According to ML-r²SCAN+rVV10, a film of CeO2(110) [Fm-3m] on FeSe2(010) [Pnnm] (remark: this method failed a lab check) has a W_sep of 0.58 J/m2.
At the ML-r²SCAN+rVV10 level, Pm-3m Ca3BiN(110) on R-3c Fe2O3(01-12) (remark: this method failed a lab check) shows a W_sep of 1.41 J/m2.
At the ML-r²SCAN+rVV10 level, a film of Sn(110) [I4_1/amd] on ZrO2(101) [P4_2/nmc], coincidence cell 2 (remark: this method failed a lab check) shows a W_sep of 0.53 J/m2.
According to ML-r²SCAN+rVV10, a film of Nb5N6(0001) [P6_3/mcm] on Si(111) [Fd-3m], coincidence cell 2 (remark: this method failed a lab check) has a W_sep of 2.38 J/m2.
According to ML-r²SCAN+rVV10, a film of HfZrO4(001) [P2_1] [ferroelectric hafnia (100)] on ScNbO4(110) [P2/c] (remark: this method failed a lab check) has a W_sep of 2.28 J/m2.
According to ML-r²SCAN+rVV10, a film of PtSn(10-10) [P6_3/mmc] on SiO2(001) [I-42d] (remark: this method failed a lab check) has a W_sep of 1.35 J/m2.
According to ML-r²SCAN+rVV10, a film of In(110) [I4/mmm] on MgWO4(110) [P2/c] (remark: this method failed a lab check) has a W_sep of 0.43 J/m2.
According to ML-r²SCAN+rVV10, a film of YB4(100) [P4/mbm] on Y2Si2O7(110) [C2/m], coincidence cell 2 (remark: this method failed a lab check) has a W_sep of 1.52 J/m2.
At the ML-r²SCAN+rVV10 level, a film of LuTaO4(010) [P2/c] on InSe(0001) [P6_3/mmc], coincidence cell 2 (remark: this method failed a lab check) shows a W_sep of 0.27 J/m2.
At the ML-r²SCAN+rVV10 level, a film of CaS(100) [Fm-3m] on KSmS2(10-14) [R-3m] (remark: this method failed a lab check) shows a W_sep of 0.87 J/m2.
At the ML-r²SCAN+rVV10 level, Fm-3m La(111) on P21/m Ta2Se3(10-1) (remark: this method failed a lab check) shows a W_sep of 1.87 J/m2.
At the ML-r²SCAN+rVV10 level, P21/c Sr2B2O5(100) on Cmc21 Ge2N2O(010) (remark: this method failed a lab check) shows a W_sep of 1.60 J/m2.
According to ML-r²SCAN+rVV10, Pnma MoGe2(100) on P63/mmc MoSe2(0001), fit 2 (remark: this method failed a lab check) has a W_sep of 0.51 J/m2.
According to ML-r²SCAN+rVV10, a film of TaO2(110) [P4_2/mnm] on Ga2O3(100) [C2/m] (remark: this method failed a lab check) has a W_sep of 1.01 J/m2.
At the ML-r²SCAN+rVV10 level, a film of RbTmS2(10-11) [R-3m] on BaTiF6(10-10) [R-3m] (remark: this method failed a lab check) shows a W_sep of 0.46 J/m2.
According to ML-r²SCAN+rVV10, a film of MoB2(01-12) [R-3m] on Ag2MoO4(110) [Fd-3m] (remark: this method failed a lab check) has a W_sep of 2.37 J/m2.